Properties predicted by machine learning for materials that may not exist.

[an ML model of a dielectric-dependent hybrid+SOC] BaHf0.75Ti0.25O3–BaSnO3 heterointerface on a (001) LaSc0.25In0.75O3 substrate (remark: this method failed a lab check): CBO (BaSnO3 − BaHf0.75Ti0.25O3) = -1.65 eV
[an ML model of a dielectric-dependent hybrid+SOC] Ba0.5Sr0.5Sn0.5Ti0.5O3–Ba0.5Sr0.5TiO3 heterointerface on a (001) Ba0.5Sr0.5TiO3 substrate (remark: this method failed a lab check): CBO (Ba0.5Sr0.5TiO3 − Ba0.5Sr0.5Sn0.5Ti0.5O3) = -1.32 eV
[an ML model of a dielectric-dependent hybrid+SOC] LaScO3–YInO3 heterointerface on a (001) PbHfO3 substrate (remark: this method failed a lab check): CBO (YInO3 − LaScO3) = -1.33 eV
[an ML model of a dielectric-dependent hybrid+SOC] BiAl0.5Sc0.5O3–Y0.5Bi0.5ScO3 heterointerface on a (001) LaAl0.5Ga0.5O3 substrate (remark: this method failed a lab check): CBO (Y0.5Bi0.5ScO3 − BiAl0.5Sc0.5O3) = 1.00 eV
[an ML model of a dielectric-dependent hybrid+SOC] Ba0.5Pb0.5Zr0.25Ge0.75O3/LaLu0.75Y0.25O3 on PrScO3(001) (remark: this method failed a lab check): CBO (LaLu0.75Y0.25O3 − Ba0.5Pb0.5Zr0.25Ge0.75O3) = 3.32 eV
[an ML model of a dielectric-dependent hybrid+SOC] β-(Al0.75In0.25)2O3–β-Al0.5In0.25Ga1.25O3 heterointerface on a (010) β-In0.25Ga1.75O3 substrate (remark: this method failed a lab check): CBO (β-Al0.5In0.25Ga1.25O3 − β-Al1.5In0.5O3) = -0.59 eV
[an ML model of a dielectric-dependent hybrid+SOC] Ba0.5Pb0.5Hf0.5Ti0.5O3/BaHf0.5Sn0.5O3 on Ba0.5Pb0.5ZrO3(001) (remark: this method failed a lab check): CBO (BaHf0.5Sn0.5O3 − Ba0.5Pb0.5Hf0.5Ti0.5O3) = 2.16 eV
[an ML model of a dielectric-dependent hybrid+SOC] BaSnO3–SrHfO3 heterointerface on a (001) SrSn0.5Ti0.5O3 substrate (remark: this method failed a lab check): CBO (SrHfO3 − BaSnO3) = 2.99 eV